| crystal | functional | remark | formation energy [eV/atom] |
|---|---|---|---|
| La–O–N glass (45.2 at.% La, 29.1 at.% O and 25.8 at.% N) | ML-r2SCAN+rVV10 | a learned potential made the glass | -2.47 |
| In<sub>17.6</sub>Ga<sub>14</sub>Al<sub>8.4</sub>O<sub>60</sub> glass | ML-r2SCAN+rVV10 | a learned potential made the glass | -2.15 |
| In<sub>24.5</sub>Sn<sub>11.3</sub>Ga<sub>1.9</sub>O<sub>62.3</sub> glass | ML-r2SCAN+rVV10 | a learned potential made the glass | -1.78 |
| amorphous Co72B21Si7 | ML-r²SCAN | a learned potential made the glass | -0.03 |
| Zn<sub>28.6</sub>Pb<sub>14.1</sub>Ta<sub>4.2</sub>O<sub>53.2</sub> glass | ML-r2SCAN+rVV10 | a learned potential made the glass | -1.75 |
| non-crystalline WSiB (atomic ratio W:Si:B = 61:8:31) | ML-r²SCAN | a learned potential made the glass | 0.08 |
| Si–Sc–B–O–N glass (26.6 at.% Si, 13.1 at.% Sc, 2.5 at.% B, 19.6 at.% O and 38.1 at.% N) | ML-r2SCAN+rVV10 | a learned potential made the glass | -1.91 |
| Ti<sub>28.8</sub>Bi<sub>5.5</sub>O<sub>65.8</sub> glass | ML-r2SCAN+rVV10 | a learned potential made the glass | -3.04 |
| InAsTe glass (atomic ratio In:As:Te = 28:13:59) | ML-r2SCAN+rVV10 | a learned potential made the glass | -0.18 |
| Si<sub>19.8</sub>Bi<sub>16.2</sub>O<sub>64</sub> glass | ML-r2SCAN+rVV10 | a learned potential made the glass | -2.30 |
| amorphous Nb69Ta31 oxide | ML-r2SCAN+rVV10 | a learned potential made the glass | -2.89 |
| YNbB glass (atomic ratio Y:Nb:B = 21:15:64) | ML-r²SCAN | a learned potential made the glass | -0.35 |
| amorphous As19Se56Ag25 | ML-r2SCAN+rVV10 | a learned potential made the glass | -0.01 |
| Zn<sub>29.9</sub>Zr<sub>13.4</sub>O<sub>56.7</sub> glass | ML-r2SCAN+rVV10 | a learned potential made the glass | -2.37 |
| amorphous Si0.14Sb0.5Te0.36 | ML-r2SCAN+rVV10 | a learned potential made the glass | 0.08 |
| amorphous Al64K18Hf18 oxide | ML-r2SCAN+rVV10 | a learned potential made the glass | -3.22 |